Compound	Method	Remark	Work of separation [J/m²]
B-type pentoxide-type Nb2O5(111) covered by Au(111)	ML-r2SCAN+rVV10	this method failed a lab check	0.55
Pd-terminated delafossite-type PdCoO2(0001) covered by Rh(001)	ML-r2SCAN+rVV10	this method failed a lab check	4.91
wolframite-type MgWO4(010) covered by AgMg(110)	ML-r2SCAN+rVV10	this method failed a lab check	0.71
V-terminated aluminium diboride-type VB2(0001) covered by Pd(111)	ML-r2SCAN+rVV10	this method failed a lab check	5.44
Al2O3(100) (β-gallia type) covered by NiAl(110)	ML-r2SCAN+rVV10	this method failed a lab check	0.45
wurtzite-type BeO(11−20) covered by Cr(110)	ML-r2SCAN+rVV10	this method failed a lab check	1.11
Fe2P-type Pd2Si(10−11) covered by NiAl(110)	ML-r2SCAN+rVV10	this method failed a lab check	2.71
Al-terminated 211 MAX-type Ta2AlC(0001) covered by Fe(110)	ML-r2SCAN+rVV10	this method failed a lab check	4.11
TiO2-terminated cubic perovskite-type SrTiO3(001) covered by Ti(0001)	ML-r2SCAN+rVV10	this method failed a lab check	3.22
Fe(110) on CaCO3(10−14) (calcite structure)	ML-r2SCAN+rVV10	this method failed a lab check	0.80
Pt3Sn(111) on MoN(10−10) (δ-MoN structure)	ML-r2SCAN+rVV10	this method failed a lab check	2.31
orthorhombic perovskite-type LaGaO3(100) covered by Tl(0001)	ML-r2SCAN+rVV10	this method failed a lab check	0.58
rhenium diboride-type ReB2(10−10) covered by Ag(001)	ML-r2SCAN+rVV10	this method failed a lab check	2.72
molybdenum disilicide-type WSi2(101) covered by Li(110)	ML-r2SCAN+rVV10	this method failed a lab check	2.39
ZrO2(−111) (baddeleyite type) covered by Cu(111)	ML-r2SCAN+rVV10	this method failed a lab check	0.98
Ga2O3(100) (β-gallia type) covered by Co(0001)	ML-r2SCAN+rVV10	this method failed a lab check	0.98